Surrogate-model predictions.

With ML-r2SCAN+U, we obtain for rhombohedral YNi2InO6 (R3) (at T = 300 K) an isochoric heat capacity of 2.93 MJ/(m³ K).
With ML-r2SCAN, we obtain for orthorhombic Ba2Sb2O7 (Imma) (at T = 300 K) an isochoric heat capacity of 2.21 MJ/(m³ K).
With ML-r2SCAN, we obtain for triclinic Ba3GaAl5Si2O16 (P1) (at T = 300 K) an isochoric heat capacity of 2.00 MJ/(m³ K).
Calculations on monoclinic YAgTe2O8 (C2/m) (at T = 300 K) with ML-r2SCAN yield an isochoric heat capacity of 2.10 MJ/(m³ K).
Calculations on cubic Sr3PF3 (Pm-3m) (at T = 300 K) with ML-r2SCAN yield an isochoric heat capacity of 1.74 MJ/(m³ K).
With ML-r2SCAN+rVV10, we obtain for trigonal Mn5Te4S (P3m1) (at T = 300 K) an isochoric heat capacity of 1.44 MJ/(m³ K).
With ML-r2SCAN+rVV10, we obtain for orthorhombic AsTeBr (Ima2) (at T = 300 K) an isochoric heat capacity of 1.30 MJ/(m³ K).
With ML-r2SCAN+U, we obtain for NiTiF6 (Fm-3m) (at 300 K) an isochoric heat capacity of 2.55 MJ/(m³ K).
With ML-r2SCAN+U, we obtain for orthorhombic Ge3B4O10 (P2_12_12_1) (at T = 300 K) an isochoric heat capacity of 1.91 MJ/(m³ K).
Calculations on trigonal LaRuWO6 (P-31c) (at T = 300 K) with ML-r2SCAN+U yield an isochoric heat capacity of 2.38 MJ/(m³ K).
Calculations on trigonal Ca3Mg2Cu2P4 (P-3m1) (at T = 300 K) with ML-r2SCAN+rVV10 yield an isochoric heat capacity of 1.91 MJ/(m³ K).
With ML-r2SCAN+rVV10, we obtain for orthorhombic NaGd2CoSe4 (Cmcm) (at T = 300 K) an isochoric heat capacity of 1.60 MJ/(m³ K).
With ML-r2SCAN+U, we obtain for monoclinic Sr2MnNbO6 (P2_1/c) (at T = 300 K) an isochoric heat capacity of 2.64 MJ/(m³ K).
With ML-r2SCAN+rVV10, we obtain for tetragonal Zn2TeSe4 (I4/m) (at T = 300 K) an isochoric heat capacity of 1.54 MJ/(m³ K).
With ML-r2SCAN+rVV10, we obtain for triclinic Sn8Bi8Se15S5 (P-1) (at T = 300 K) an isochoric heat capacity of 1.46 MJ/(m³ K).
Calculations on rhombohedral Al2FeAsO6 (R-3) (at T = 300 K) with ML-r2SCAN+U yield an isochoric heat capacity of 2.85 MJ/(m³ K).
With ML-r2SCAN, we obtain for trigonal BiAcRuO6 (P-31c) (at T = 300 K) an isochoric heat capacity of 2.19 MJ/(m³ K).
With ML-r2SCAN+rVV10, we obtain for orthorhombic K2NaAlBi2 (Ibam) (at T = 300 K) an isochoric heat capacity of 1.17 MJ/(m³ K).
Calculations on orthorhombic CdCTeO5 (Pbca) (at T = 300 K) with ML-r2SCAN yield an isochoric heat capacity of 2.23 MJ/(m³ K).
With ML-r2SCAN, we obtain for monoclinic Na4As2S6 (C2/m) (at T = 300 K) an isochoric heat capacity of 1.58 MJ/(m³ K).
Calculations on monoclinic MnAuTaO6 (C2/c) (at T = 300 K) with ML-r2SCAN+U yield an isochoric heat capacity of 2.66 MJ/(m³ K).
With ML-r2SCAN, we obtain for tetragonal GdBi2O4F (P4/mmm) (at T = 300 K) an isochoric heat capacity of 2.26 MJ/(m³ K).
With ML-r2SCAN, we obtain for tetragonal InPbSbO6 (P4_2nm) (at T = 300 K) an isochoric heat capacity of 2.49 MJ/(m³ K).
Calculations on tetragonal SnCuInGaTe4 (I-4) (at T = 300 K) with ML-r2SCAN+rVV10 yield an isochoric heat capacity of 1.26 MJ/(m³ K).
With ML-r2SCAN, we obtain for monoclinic YVS3 (Cc) (at T = 300 K) an isochoric heat capacity of 1.79 MJ/(m³ K).
With ML-r2SCAN+U, we obtain for LaV(PO4)2 (C2) (at 300 K) an isochoric heat capacity of 2.20 MJ/(m³ K).
Calculations on monoclinic Ba3Al12S20 (Cm) (at T = 300 K) with ML-r2SCAN+rVV10 yield an isochoric heat capacity of 1.54 MJ/(m³ K).
Calculations on rhombohedral BiCr2ScO6 (R3) (at T = 300 K) with ML-r2SCAN+U yield an isochoric heat capacity of 2.78 MJ/(m³ K).
Calculations on tetragonal Sr11CaIr2Os4O29 (I4_1/a) (at T = 300 K) with ML-r2SCAN yield an isochoric heat capacity of 2.49 MJ/(m³ K).
With ML-r2SCAN+U, we obtain for trigonal NiIrF6 (P-31c) (at T = 300 K) an isochoric heat capacity of 2.88 MJ/(m³ K).
Calculations on rhombohedral NiHfO3 (R-3) (at T = 300 K) with ML-r2SCAN+U yield an isochoric heat capacity of 2.88 MJ/(m³ K).
With ML-r2SCAN, we obtain for YSc3(BO3)4 (R-3m) (at 300 K) an isochoric heat capacity of 2.41 MJ/(m³ K).